Approximate values: calculated results with some random noise added.

We report the approximate DFT (r2SCAN) segregation energy (from the interior of GaN) for Sc in place of Ga or In at the interface of In0.25Ga0.75N on GaN(0001) (0.95×10¹⁴ per cm²) (remark: a nearly equal site gives another shift) as 0.00 eV.
For the Sn-on-Al or Sn-on-Ga substitutional defect at the interface of Al₀.₅Ga₀.₅As on (001) GaAs (1.56×10¹⁴ per cm²), the approximate hybrid DFT (HSE06) energy relative to the main interface site (in place of Ga, in the interior of Al0.5Ga0.5As) is about 0.0 eV.
For the complex formed by In replacing Sn and an interstitial H atom in rutile SnO₂, approximate hybrid DFT (HSE06) gives the binding energy (positive if they attract) (between neutral defects) as 3.21 eV.
For S in place of As or P at the interface of In0.5Ga0.5P on GaAs(001) (1.56×10¹⁴ per cm²), the approximate DFT (r2SCAN) energy relative to the main interface site (in place of As, in the third atomic layer of GaAs) is 0.15 eV.
Question: For the complex formed by a Si antisite on the N site and an interstitial O atom in beta-Si₃N₄ (remark: Si_N–O_i can rearrange into a lower defect), what is the binding energy (positive if they attract) (between neutral defects) in approximate hybrid DFT (HSE06)? Answer: about 4.23 eV.
The approximate hybrid DFT (HSE06) value of the binding energy (positive if they attract) (between neutral defects) for the complex formed by B replacing C and an interstitial H atom in 3C-SiC is about 3.54 eV.
Within the approximate r2SCAN+rVV10 with HSE06 band edges approximation, the electron barrier from the lower sheet into the upper for a bilayer with BiOCl on top of SnS₂ takes the value 0.4 eV.
For the Sn-on-Al or Sn-on-Ga substitutional defect at the interface of Al₀.₂₅Ga₀.₇₅N on (0001) GaN (2.85×10¹⁴ per cm²), approximate DFT (r2SCAN) gives the energy relative to the main interface site (in place of Ga, in the interior of GaN) as -0.02 eV.
For a bilayer with HfSSe on top of MoSe₂, the approximate r2SCAN+rVV10 with HSE06 band edges electron barrier from the lower sheet into the upper is -0.94 eV.
The short answer is that the approximate r2SCAN with HSE06 band edges hole barrier for the Al₂O₃–La₃Cr interface (remark: a learned potential made the glass; doubtful) is about 4.95 eV.
As for copper in aluminum at 600 K, the free energy of segregation to grain boundaries with approximate DFT (r2SCAN) comes out at about -0.01 eV.
Checked the approximate hybrid DFT (HSE06) binding energy (positive if they attract) (Hf_Y(+1) + v_O(+2) → Hf_Y–v_O(+3)) for the complex formed by Hf replacing Y and an O vacancy in cubic Y₂O₃ (Ia-3) and got -0.33 eV.
